Surrogate-model predictions

tetragonal ZrS(001)/cubic GaP(110) interface; surrogate r2SCAN+rVV10 (remark: this method failed a lab check: work of separation); ideal work of separation: 0.4 J/m2
cubic Cu(111)/cubic PtSn2(110) interface; surrogate r2SCAN+rVV10; ideal work of separation: 2.2 J/m2
orthorhombic Cu2SnTe3(101)/tetragonal BaO2(001) interface; surrogate r2SCAN+rVV10 (remark: this method failed a lab check: work of separation); ideal work of separation: 0.6 J/m2
tetragonal TiH2(101)/cubic Pt(110) interface; surrogate r2SCAN+rVV10; ideal work of separation: 4.1 J/m2
cubic ThTe(110)/cubic ZnTe(110) interface; surrogate r2SCAN+rVV10 (remark: this method failed a lab check: work of separation); ideal work of separation: 0.9 J/m2
orthorhombic Pt3Ge2(101)/cubic Fe(110) interface; surrogate r2SCAN+rVV10; ideal work of separation: 3.2 J/m2
Fm-3m Al(111) on R-3m KLaO2(10-14); surrogate r2SCAN+rVV10 (remark: this method failed a lab check: work of separation); ideal work of separation: 0.9 J/m2
orthorhombic SrRuO3(010)/tetragonal ZrAl3(001) interface; surrogate r2SCAN+rVV10; ideal work of separation: 4.8 J/m2
orthorhombic IrSi(101)/tetragonal BPO4(100) interface; surrogate r2SCAN+rVV10 (remark: this method failed a lab check: work of separation); ideal work of separation: 0.5 J/m2
hexagonal Ti(0001)/cubic BaO(100) interface; surrogate r2SCAN+rVV10 (remark: this method failed a lab check: work of separation); ideal work of separation: 1.5 J/m2
trigonal Ag2F(10-10)/trigonal BaZnO2(10-10) interface; surrogate r2SCAN+rVV10 (remark: this method failed a lab check: work of separation); ideal work of separation: 1.5 J/m2
hexagonal Ru(0001)/monoclinic ZrTe3(10-1) interface; surrogate r2SCAN+rVV10; ideal work of separation: 2.3 J/m2
cubic CdSe(100)/rhombohedral KPrS2(10-14) interface; surrogate r2SCAN+rVV10; ideal work of separation: 0.6 J/m2
P-6m2 MoP(10-10) on C2/c Y2SiO5(10-1); surrogate r2SCAN+rVV10 (remark: this method failed a lab check: work of separation); ideal work of separation: 0.9 J/m2
Fm-3m Cu(100) on P63/mmc Ti(10-10); surrogate r2SCAN+rVV10; ideal work of separation: 4 J/m2
cubic LaMg3(100)/orthorhombic Ge2ON2(110) interface; surrogate r2SCAN+rVV10 (remark: this method failed a lab check: work of separation); ideal work of separation: 3.2 J/m2
orthorhombic IrSi(011)/tetragonal BaTiO3(110) interface; surrogate r2SCAN+rVV10 (remark: this method failed a lab check: work of separation); ideal work of separation: 1.6 J/m2
tetragonal SrNb4O6(001)/monoclinic TiO(201) interface; surrogate r2SCAN+rVV10; ideal work of separation: 1.9 J/m2
orthorhombic K2PtS2(001)/cubic Ca2Nb2O7(110) interface; surrogate r2SCAN+rVV10; ideal work of separation: 0.6 J/m2
tetragonal La2BiO2(101)/monoclinic As2Te3(001) interface; surrogate r2SCAN+rVV10 (remark: this method failed a lab check: work of separation); ideal work of separation: 1.2 J/m2
rhombohedral RbHoO2(10-14)/tetragonal ThSiO4(110) interface; surrogate r2SCAN+rVV10; ideal work of separation: 0.9 J/m2
Ir(001) on Nb-ended Nb2AlC(0001) (211 MAX structure); surrogate r2SCAN+rVV10 (remark: this method has passed no lab check, and failed one on pairs that react); ideal work of separation: 7 J/m2
Cmcm ZrGe2(021) on F-43m InP(110); surrogate r2SCAN+rVV10 (remark: this method failed a lab check: work of separation); ideal work of separation: 1.1 J/m2
Pnma Ni2Ge(100) on Fm-3m Rh(111); surrogate r2SCAN+rVV10; ideal work of separation: 3.6 J/m2